Machine-learning estimates, not calculations

Calculations on W migration by the interstitial mechanism in Cu2O in Pn-3m (cuprite, charge +2) with estimated DFT-r2SCAN yield a migration barrier of 1.08 eV.
With surrogate DFT-HSE06, we obtain for Te incorporated on the O sublattice next to the vanadium interstitial in α-Al2O3 in R-3c (remark: shallow levels aren't counted) a (+3/+5) transition level above the valence band of 0.89 eV.
With surrogate DFT-r2SCAN, we obtain for Mn interstitial migration in TiO2 in P42/mnm (rutile, q = +2) a migration barrier of 0.84 eV.
With ML-DFT-HSE06, we obtain for Mg on Sn's site next to Te on O's site in rutile SnO2 in P42/mnm an association energy for Fermi energy at mid-gap (energy released on pairing) of 2.88 eV.
Calculations on the Sc_Ga–Si_P pair in zinc-blende GaP in F-43m with estimated DFT-HSE06 yield an association energy for (Sc_Ga–Si_P)^0 from Sc_Ga^0 + Si_P^-1 + h⁺ (energy released on pairing) of 0.07 eV.
Calculations on Al on Ga's site next to interstitial Fe in β-Ga2O3 in C2/m with surrogate DFT-HSE06 yield an association energy for (Al_Ga–Fe_i)^+1 from Al_Ga^0 + Fe_i^+1 (energy released on pairing) of -0.06 eV.
With ML-estimated DFT-r2SCAN, we obtain for H interstitial migration in In2O3 in Ia-3 (bixbyite, q = +1) a migration barrier of 0.98 eV.
Calculations on W interstitial migration in GaAs in F-43m (zinc-blende, q = +3) with estimated DFT-r2SCAN yield a migration barrier of 1.77 eV.
Calculations on the Cl_O–P_O pair in baddeleyite (ZrO2) with ML-DFT-HSE06 yield an association energy for Fermi energy at mid-gap (energy released on pairing) of 0.51 eV.
With ML-estimated DFT-HSE06, we obtain for the C_N–C_N pair in β-Si3N4 (remark: shallow levels aren't counted) a (−1/0) acceptor level above the valence band of 2.59 eV.
With surrogate DFT-HSE06, we obtain for the La_W–v_S pair in 2H-WS2 an association energy for Fermi energy at mid-gap (energy released on pairing) of 0.81 eV.
Calculations on B on Hf's site next to Mg on Hf's site in HfO2 in Pca21 with surrogate DFT-HSE06 (remark: shallow levels aren't counted) yield a (0/+1) donor level above the valence band of 0.81 eV.
Calculations on Lu migration by the vacancy mechanism in Ge in Fd-3m (diamond-cubic, on Ge's site, paired with a vacancy of Ge, charge -2) with ML-estimated DFT-r2SCAN yield a migration barrier of 1.89 eV.
Calculations on the S_O–Sc_Ge pair in rutile GeO2 with ML-predicted DFT-HSE06 yield an association energy for (S_O–Sc_Ge)^+1 from S_O^+2 + Sc_Ge^-1 (energy released on pairing) of 1.17 eV.
Calculations on the Li_W–Si_Se pair in 2H-WSe2 with ML-estimated DFT-HSE06 yield an association energy for Fermi energy at mid-gap (energy released on pairing) of 1.26 eV.
With estimated DFT-r2SCAN, we obtain for Fe migration by the interstitial mechanism in ZnSe in F-43m (zinc-blende, charge +3) a migration barrier of 0.82 eV.
With ML-DFT-HSE06, we obtain for Ga on Mg's site next to Sr on Mg's site in MgO in Fm-3m an association energy for Fermi energy at the conduction band edge (energy released on pairing) of 0.21 eV.
Calculations on the Cd_Al–Ge_Al pair in wurtzite AlN with ML-estimated DFT-HSE06 (remark: shallow levels aren't counted) yield a (0/+1) donor level below the conduction band of 5.15 eV.
Calculations on S interstitial migration in ZrSiO4 in I41/amd (zircon-type, q = 0) with ML-DFT-r2SCAN yield a migration barrier of 0.49 eV.
Calculations on the Ga_Ge–H_i pair in zinc-blende SiGe in F-43m (ordered alloy phase) with estimated DFT-HSE06 yield an association energy for neutral defects (energy released on pairing) of 1.57 eV.
Calculations on Ge on Zn's site next to a vacancy of O in InGaZnO4 in P2/m (an ordered alloy) with ML-predicted DFT-HSE06 yield an association energy for neutral defects (energy released on pairing) of 0.29 eV.
With estimated DFT-HSE06, we obtain for the Be_Ga–Y_Ga pair in hexagonal GaN an association energy for Fermi energy at mid-gap (energy released on pairing) of 0.2 eV.
With estimated DFT-HSE06, we obtain for Mg on Zn's site next to Te on O's site in wurtzite ZnO in P63mc an association energy for (Mg_Zn–Te_O)^+1 from Mg_Zn^0 + Te_O^+1 (energy released on pairing) of 0.05 eV.
With ML-DFT-r2SCAN, we obtain for Re migration by the interstitial mechanism in SiC in P63mc (4H, charge +1) a migration barrier of 2.95 eV.